K2Rb2Ca3MgSb4 [Pm] by ML-HSE06 -> electronic dielectric constant 6.08
MgZrAs2Se6 [R3], (21-31) surface by ML-r2SCAN+rVV10 -> VBM depth below vacuum 5.55 eV
RbYS2 [R-3m], Mn on Y's site by ML-r2SCAN+rVV10 with HSE06 band edges (remark: further charges may be stable) -> (−1/0) charge transition level above the VBM 1.47 eV
Ti3W/amorphous SiO2 gate stack by ML-r2SCAN (remark: a learned potential made the glass) -> unrelaxed W_sep 3.25 J m⁻²
cubic MgPbRh2ScSr (100) [Fm-3m] by ML-r2SCAN -> surface energy σ 0.84 J m⁻²
HfMo2(100)/Zr3Ge(100) stack by ML-r2SCAN+rVV10 (remark: this method failed a lab check) -> work of separation 4.55 J m⁻²
cubic CsFr2Sb (331) [Fm-3m] by ML-r2SCAN+rVV10 -> VBM depth below vacuum 1.81 eV
hexagonal Ru [P63/mmc], dilute solid solution of gold by ML-r2SCAN -> impurity solution energy relative to its pure element 1.45 eV
orthorhombic H2PdTh (131) [Cmcm] by an ML model of the study of adsorption in HSE06 (starting from r2SCAN's structures) -> ΔE_ads(HCOO) at the HSE06 level -2.99 eV
Al0.9375Ga0.0625P/Al0.1875Ga0.8125P (substrate: GaAs(001)) by ML-HSE06 + SOC (remark: this method failed a lab check) -> CBO (Al0.1875Ga0.8125P − Al0.9375Ga0.0625P) 0.28 eV
trigonal ordered KMg0.5Zn0.5GaF6 [P-31c] by ML-HSE06 -> predicted bandgap energy 7.81 eV
CaSnO3/LaGaO3 on NdGaO3(001) by an ML model of a dielectric-dependent hybrid + SOC (remark: this method failed a lab check) -> VBO (CaSnO3 − LaGaO3) -0.66 eV
tetragonal F7K2Ni2Tl [I4/mmm] by ML-r2SCAN -> conduction-band effective mass 2.8 m_e
monoclinic Ba6Ga2O (001) [P21/c] by ML-r2SCAN -> surface energy σ 0.39 J m⁻²
tetragonal AsBi4Nb3O16 [I41/amd] by ML-r2SCAN -> formation energy from the elements -1.95 eV/atom
Pd4Se(001)/CoAl(110) stack by ML-r2SCAN+rVV10 (remark: this method failed a lab check) -> work of separation 3.85 J m⁻²